A fitted model's guesses:

Fm-3m BaF2(111) on Fm-3m GeSe(111)
functional: ML-r²SCAN+rVV10 with HSE06 band edges
valence-band offset (film minus the substrate): -5.24 eV

LaCuTeS [P2₁/c], S-site Cl
functional: ML-HSE06
remark: further charges may be stable
(+1/0) defect level above the top of the valence band: 1.03 eV

Ge₃₆As₁₂Se₃₆B₁₆ glass
functional: ML-r²SCAN with HSE06's shift
remark: a learned potential made the glass; this method failed a lab check
predicted E_g (Tauc): 0.98 eV

Sr2ZnIrF6 [I4/m], at 300 K
functional: ML-r2SCAN
κ_L (isotopically pure): 1.48 W/m-K

Pr₂CoSi₂ [C2/m]
functional: ML-r2SCAN
elastic shear modulus: 47.1 GPa

Y₄Lu₃Ga₅C₃₄ [Immm]
functional: ML-r2SCAN
remark: without LO-TO splitting
highest Γ-point phonon frequency: 1798 1/cm

Zr₂Ga–ZnTe (110) interface
functional: ML-r²SCAN with HSE06 band edges
remark: this method failed a lab check
Schottky barrier height for electrons: 0.91 eV

Cs2VAs2 [Ibam], V vacancy
functional: ML-DD-RSH-CAM
remark: further charges may be stable
(+1/0) defect level above the top of the valence band: 0.56 eV

Zn (0001)/monolayer GaTe junction
functional: ML-r²SCAN+rVV10
ideal work of separation (unrelaxed): 0.35 J/m²

Fe3PbGe [R-3m]
functional: ML-r2SCAN
predicted VBM–CBM gap: 0.00 eV

Co₇ZnSe₈ [F4̄3m], Zn-site Ti, growth conditions most conducive to defect formation
functional: ML-r²SCAN+rVV10 with HSE06 band edges
remark: further charges may be stable
defect formation enthalpy with the Fermi energy at midgap: 0.85 eV

CuMnFeTe4 [P4122], (001) surface
functional: ML-r2SCAN
electron work function: 5.04 eV

I4/mmm Mn2Au(001) on Pm-3m YPd3(111)
functional: ML-r²SCAN+rVV10
remark: this method failed a lab check
work of separation per unit area: 3.16 J/m²

MoNi₄–3C-SiC (001) interface
functional: ML-r2SCAN
interfacial energy: 1.21 J/m²

YWN₃ [R3c]
functional: ML-r2SCAN
predicted VBM–CBM gap: 1.76 eV

SrZrO₃/Ba₀.₅Sr₀.₅TiO₃, strained to Ba₀.₅Pb₀.₅TiO₃ (001)
functional: an ML model of a dielectric-dependent hybrid with spin–orbit coupling
remark: this method failed a lab check
valence-band offset (first layer minus the second layer): -0.83 eV

monolayer Bi2Se3 on NbN(100)
functional: ML-r²SCAN+rVV10 with HSE06 band edges
remark: this method failed a lab check
Schottky barrier height for electrons: -0.86 eV

LaVS4 [P-1]
functional: ML-r²SCAN+rVV10
predicted VBM–CBM gap: 1.50 eV

InP/MgS₀.₃₁₂₅Te₀.₆₈₇₅, strained to InP (001)
functional: ML-HSE06 with spin–orbit coupling
remark: this method failed a lab check
conduction-band offset (second layer minus the first layer): 1.00 eV

Si₀.₆₉Y₀.₃₁O₁.₅₈₁N₀.₁₇₆ glass
functional: ML-r2SCAN
remark: a learned potential made the glass
static dielectric constant ε_0: 8.5

Zn₂Ge₂SbP₃ [C2], (401̄) surface plane
functional: ML-r2SCAN
E_surf: 0.77 J/m²

MnNiGe [P6₃/mmc]
functional: ML-r2SCAN
bulk modulus B: 137 GPa

Ca₅P₃ [C2/m]
functional: ML-r²SCAN+rVV10
elastic shear modulus: 28.7 GPa

Li₂Sc₃In₂S₇ [Pm]
functional: ML-optB86b-vdW
predicted VBM–CBM gap: 0.00 eV